Machine-learning estimates, not calculations

| Crystal | Theory | Remark | Work of separation [J/m²] |
|---|---|---|---|
| tetragonal FePt(001) grown on hexagonal AlB2(10-11) | ML-estimated r²SCAN+rVV10 | - | 5 |
| monoclinic HfSe3(10-1) grown on orthorhombic Sr3GeO(100) | ML-estimated r²SCAN+rVV10 | - | 1.6 |
| stannite-type Ag2ZnSnS4(001) grown on cubic NaCl(100) | ML-estimated r²SCAN+rVV10 | - | 0.4 |
| Fe(110) bonded to Ti-terminated Ti3SiC2(0001) | ML-estimated r²SCAN+rVV10 | this method has passed no lab check, and failed one on pairs that react | 4.7 |
| Fd-3m LiZn(100) on C2/m Ga2O3(100) | ML-estimated r²SCAN+rVV10 | this method failed a lab check: work of separation | 1.2 |
| tetragonal Ba2OTe(001) grown on SiO2(110) (I-42d) | ML-estimated r²SCAN+rVV10 | - | 1.6 |
| orthorhombic GeF2(100) grown on rhombohedral NaNO3(10-14) | ML-estimated r²SCAN+rVV10 | - | 0.3 |
| TiN(001) on YAlO3(010) (orthorhombic perovskite structure) | ML-estimated r²SCAN+rVV10 | this method failed a lab check: a work of adhesion's change between two substrates | 2 |
| cubic ScNiSb(110) grown on hexagonal SrAs(10-10) | ML-estimated r²SCAN+rVV10 | - | 1.7 |
| hexagonal TaB2(0001) grown on orthorhombic Cu3Sn(001) | ML-estimated r²SCAN+rVV10 | - | 3.7 |
| orthorhombic PdSi(011) grown on NaCl-type LiI(111) | ML-estimated r²SCAN+rVV10 | this method failed a lab check: work of separation | 0.4 |
| P4/nmm InBi(001) on Pm-3n W(110) | ML-estimated r²SCAN+rVV10 | - | 2.7 |
| Imma BaAg2(112) on P42/mnm IrO2(100) | ML-estimated r²SCAN+rVV10 | - | 2.7 |
| P-6m2 NbN(10-11) on P21/m ZrTe3(10-1) | ML-estimated r²SCAN+rVV10 | - | 2.5 |
| R-3m Ti8C5(01-12) on Pm-3m HoTl(100) | ML-estimated r²SCAN+rVV10 | - | 2.6 |
| Immm Ti3B4(001) on Fdd2 PtF4(100) | ML-estimated r²SCAN+rVV10 | this method failed a lab check: work of separation | 4.7 |
| trigonal Ag2F(01-11) grown on cubic SnF3(100) | ML-estimated r²SCAN+rVV10 | this method failed a lab check: work of separation | 0.5 |
| trigonal CaZn2As2(0001) grown on rhombohedral TlErS2(0001) | ML-estimated r²SCAN+rVV10 | - | 0.4 |
| Cmcm NiB(010) on P6/mmm YSi2(10-11) | ML-estimated r²SCAN+rVV10 | - | 2.1 |
| orthorhombic Ta5B6(010) grown on hexagonal Zn(0001) | ML-estimated r²SCAN+rVV10 | - | 2.7 |
| I-42d CuInTe2(103) on Pnnm FeAs2(010) | ML-estimated r²SCAN+rVV10 | - | 0.8 |
| body-centered cubic K(100) grown on GdFeO3-type SrRuO3(100) | ML-estimated r²SCAN+rVV10 | - | 1.4 |
| tetragonal TaMoN(001) grown on trigonal CaIr2P2(10-10) | ML-estimated r²SCAN+rVV10 | this method failed a lab check: work of separation | 1.5 |
| β-Li3Sb(100) grown on cubic SrO(100) | ML-estimated r²SCAN+rVV10 | - | 1 |